Compound & Method & Interface energy E_int [J/m²] \\
\hline
WB on CdSe (000-1) & ML-r²SCAN & 1.84 \\
CaAg on GaN (10-10) & ML-r²SCAN & 0.46 \\
TiTe on GaN (000-1) & ML-r²SCAN & -0.86 \\
ZrNi2Si2 on AlAs (001) & ML-r²SCAN & 1.15 \\
NbCr2 on ZnSe(001) & ML-r²SCAN & 0.84 \\
NiZn on Ge (111) & ML-r²SCAN & 0.64 \\
TaB2 on InGaP2 (001) & ML-r²SCAN & 0.96 \\
Er on ZnO (000-1) & ML-r²SCAN & -7.10 \\
Ti4P3 on 6H-SiC(000-1) & ML-r²SCAN & 2.03 \\
Co on CdSe (0001) & ML-r²SCAN & 1.78 \\
TiCr2 on SiGe (100) & ML-r²SCAN & 0.23 \\
Sc3CoC4 on BAs (001) & ML-r²SCAN & 0.17 \\
WIr on AlGaSb2 (110) & ML-r²SCAN & 0.85 \\
PtSn on InGaAs2 (110) & ML-r²SCAN & 0.71 \\
Hf2Ni on InGaAs2 (001) & ML-r²SCAN & -0.14 \\
Mo2S3 on CdZnTe2 (001) & ML-r²SCAN & 0.44 \\
Bi on c-BN(001) & ML-r²SCAN & 4.93 \\
YRh5 on F-terminated diamond (100) & ML-r²SCAN & -2.83 \\
CaBi2 on AlGaN2 (10-10) & ML-r²SCAN & 0.70 \\
K on GaN (10-10) & ML-r²SCAN & 1.45 \\
HfZn2 on InP(001) & ML-r²SCAN & 0.07 \\
NbO on InAlP2 (001) & ML-r²SCAN & -0.71 \\
ScAg on ZnO (10-10) & ML-r²SCAN & -4.43 \\
Ti5Te4 on AlGaAs2(110) & ML-r²SCAN & 0.42 \\
CaGe2 on AlP(110) & ML-r²SCAN & 0.16 \\
Ca5Sb3 on β-Ga2O3 (100) & ML-r²SCAN & -2.57 \\
Er5Ga3 on BeTe(110) & ML-r²SCAN & -0.92 \\
RhSn on ZnO(0001) & ML-r²SCAN & 1.30 \\
Co on AlGaN2(0001) & ML-r²SCAN & 2.74 \\
V2Ga5 on ZnSe (001) & ML-r²SCAN & 0.97 \\
OsB2 on Si (100), with Sr segregated at the interface & ML-r²SCAN & 1.03 \\
NiSi2 on 4H-SiC (0001) & ML-r²SCAN & 1.57 \\